Surrogate-model predictions for materials that may not exist.

ML-HSE06 run on Ba6AsP3 (P21/m) finished: predicted bandgap energy = 1.21 eV
ML-r²SCAN+rVV10 on a learned potential's paths run on Pd5VTe12 (C2/m), Te migration by the vacancy mechanism, path: the easiest finished: migration barrier Em = 1.05 eV
ML-PBEsol run on rhombohedral NiGaSb (R-3m) finished: intrinsic resistivity at 300 K = 13.2 μΩ·cm
ML-r2SCAN run on (20-1)-oriented monoclinic La2W2Si2C surface (C2/m) finished: workfunction = 2.73 eV
ML-r²SCAN with hybrid band edges run on amorphous Ca0.8Y0.2O1.1 in contact with 4H-SiC (remark: a learned potential made the glass; this method failed a lab check) finished: band offset CBM(Ca0.8Y0.2O1.1) − CBM(4H-SiC) = -0.57 eV
ML-r2SCAN run on rhombohedral Ir3Rh2Al5 (R-3m) finished: modulus of elasticity in shear = 120 GPa
ML-r²SCAN with HSE06 band edges run on monoclinic ordered HgGeAs0.5P1.5 (C2), substitutional Eu impurity at the Hg site, in the growth that favours it most (remark: further charges may be stable) finished: energy of defect formation with the Fermi level at the gap centre = 1.59 eV
ML-r²SCAN+rVV10 run on Ba2PtBi3 (Imm2) finished: modulus of elasticity in shear = 14.5 GPa
ML-r2SCAN run on amorphous Al2O3 with a crystalline Cr3Nb overlayer (remark: a learned potential made the glass) finished: unrelaxed work of separation = 3.17 J m⁻²
ML-r²SCAN with HSE06's shift run on amorphous Hf–Al–Ta–O (12 at.% Hf, 10.7 at.% Al, 10.7 at.% Ta and 66.7 at.% O) (remark: a learned potential made the glass; this method failed a lab check) finished: predicted Tauc band gap = 4.97 eV
ML-r²SCAN with HSE06 band edges run on TiSi2/O-terminated diamond(001) Schottky junction (remark: this method failed a lab check) finished: Schottky barrier Φn = 3.09 eV
ML-r²SCAN+rVV10 run on AlFe2MoP2 (P3), (10-12) surface finished: workfunction = 4.49 eV
ML-r2SCAN run on monoclinic Ra4Ga(CN2)N3 (P2_1/c) finished: electron effective mass = 0.58 mₑ
ML-r2SCAN run on amorphous Al–Si–Ta–Ti–O (15.7 at.% Al, 10.1 at.% Si, 7 at.% Ta, 2.1 at.% Ti and 65.2 at.% O) (remark: a learned potential made the glass) finished: E_form = -3.01 eV/atom
ML-r2SCAN run on (110)-oriented cubic Ba3Ni4Sn4 surface (I-43m) finished: specific surface energy = 0.77 J m⁻²
ML-r²SCAN+rVV10 run on CsTa3Se6 (P-62m), neutral Se vacancy, Se-rich finished: defect formation energy = 3.39 eV
ML-r²SCAN+rVV10 run on amorphous Sb16Te44Se14S26 (remark: a learned potential made the glass) finished: Young's modulus (Y) = 18.8 GPa
ML-r2SCAN run on (100)-oriented orthorhombic VSb2Pd6Rh2 surface (Pnma) finished: specific surface energy = 1.39 J m⁻²
ML-r2SCAN run on monoclinic La8Al27Zn3Ir9 (C2/c), neutral Al-site vacancy, Al-rich finished: defect formation energy = 1.47 eV
ML-r²SCAN+rVV10 with HSE06 band edges run on tetragonal ordered CsSr0.5Ca0.5Sb (P-4m2), substitutional Ba impurity at the Cs site, in the growth that favours it most (remark: further charges may be stable) finished: energy of defect formation with the Fermi level at the gap centre = 0.28 eV
ML-r²SCAN+U and HSE06 run on brannerite UTi2O6 finished: static εr = 30.0
ML-r2SCAN run on Ca2LaInGa2O8 (Pmc21), (010) surface finished: specific surface energy = 1.20 J m⁻²
ML-r2SCAN run on monoclinic ordered In0.5Al1.5O3 (Cm), Al–In antisite pair, charge: 0 finished: close anti-site pair energy = 0.23 eV
ML-r²SCAN+rVV10 run on Ti2Se9 (P-1), (011) surface finished: ionization potential = 5.29 eV